Surrogate-model predictions for possibly hypothetical materials:

ML-r²SCAN+rVV10 predicts that amorphous lanthanum hafnium tantalum aluminum oxide (Hf/(La+Hf+Ta+Al) = 0.26, Ta/(La+Hf+Ta+Al) = 0.21, Al/(La+Hf+Ta+Al) = 0.2) (remark: a learned potential made the glass) has a mean bond length of 2.20 Å.